Surrogate-model predictions for real and hypothetical materials (not first-principles results).

Compound & Space group & Method & CB1–CB2 separation [eV] \\
\hline
PrCa$_{2}$O$_{4}$Br & P4/mmm, no. 123 & ML-r2SCAN & 0.60 \\
Sr$_{2}$(OH)$_{2}$IBr & Cm, no. 8 & ML-r2SCAN & 1.04 \\
FrNa$_{2}$P (francium sodium phosphide) & Pmmn, no. 59 & ML-r2SCAN+rVV10 & 1.05 \\
C$_{10}$H$_{10}$Cl$_{6}$N$_{2}$O$_{2}$Y & P-1, no. 2 & ML-r2SCAN+rVV10 & 0.11 \\
C8H6Cl2O5W & P-1 & ML-r2SCAN+rVV10 & 0.04 \\
Na$_{3}$ScF$_{6}$ (sodium scandium fluoride) & R3, no. 146 & ML-r2SCAN & 0.09 \\
Fr$_{2}$CuTe$_{2}$Br$_{5}$ & P1, no. 1 & ML-r2SCAN+rVV10 & 0.78 \\
Cs$_{14}$Hf$_{3}$Al$_{2}$S$_{4}$O$_{28}$ & P-1, no. 2 & ML-r2SCAN & 0.40 \\
InSBr & Pmmn & ML-r2SCAN+rVV10 & 0.50 \\
Sr$_{2}$AlSbO$_{5}$ & P2$_{1}$, no. 4 & ML-r2SCAN+rVV10 & 0.42 \\
Cs$_{6}$AuBr$_{2}$Cl$_{3}$ & Pnma, no. 62 & ML-r2SCAN+rVV10 & 0.04 \\
SrBeTh$_{2}$P$_{4}$ (strontium beryllium thorium phosphide) & Ama2, no. 40 & ML-r2SCAN & 0.46 \\
Li$_{2}$Ho$_{2}$Pd$_{4}$S$_{9}$ (lithium holmium palladium sulfide) & R3, no. 146 & ML-r2SCAN & 0.19 \\
K$_{5}$OBr$_{2}$Cl & Immm, no. 71 & ML-r2SCAN+rVV10 & 1.53 \\
RbNa$_{8}$Lu$_{3}$P$_{6}$ (rubidium sodium lutetium phosphide) & Pnma, no. 62 & ML-r2SCAN & 0.04 \\
Ca$_{2}$Y$_{2}$AlZnAgSe$_{8}$ & P-1, no. 2 & ML-r2SCAN+rVV10 & 0.27 \\
FrBa$_{3}$SbO$_{6}$ & R-3c, no. 167 & ML-r2SCAN & 0.86 \\
C$_{13}$H$_{8}$Cl$_{4}$P$_{2}$ & P-1, no. 2 & ML-r2SCAN+rVV10 & 0.04 \\
SrBiAlS$_{4}$ (strontium bismuth aluminum sulfide) & P2$_{1}$/m, no. 11 & ML-r2SCAN+rVV10 & 0.19 \\
Rb$_{3}$Y$_{3}$SnSe$_{8}$ (rubidium yttrium tin selenide) & R-3m, no. 166 & ML-r2SCAN+rVV10 & 2.14 \\
C$_{24}$H$_{34}$O$_{6}$ & C2, no. 5 & ML-r2SCAN+rVV10 & 0.15 \\
KScP2Se7 & C2 & ML-r2SCAN+rVV10 & 0.45 \\
MnH7NO & Pbca & ML-r2SCAN+rVV10 & 0.36 \\
LiPO$_{3}$ & Pnma, no. 62 & ML-r2SCAN & 0.87 \\